Crystal, Space group, Theory, R(650 nm) [%]
Mg3Si8Ag, P3m1, ML-DFT-r2SCAN, 43.3